Surrogate-model predictions

Compound; Symmetry; Case; Theory; Remark; Result
β-Si3N4; -; nearest-neighbor pair of a sodium atom at an interstitial site and a sulfur atom occupying a nitrogen site; ML-predicted HSE06; -; binding energy for S_N(+1) + Na_i(+1) → S_N–Na_i(+2) -0.54 eV
zinc-blende ZnTe; -; Hf_int, q = 0; estimated r2SCAN; -; rate-limiting migration barrier 1.22 eV
bixbyite In2O3; Ia-3; Be_In substitution beside a Be_In substitution; ML-HSE06; -; binding energy (positive if they attract) (between neutral defects) 0.96 eV
HfZrO4; Pc; substitutional Si on the Zr site in the first coordination shell of Na at an interstitial site, an ordered alloy; estimated HSE06; shallow levels aren't counted; transition level below conduction band (+1/0) 0.63 eV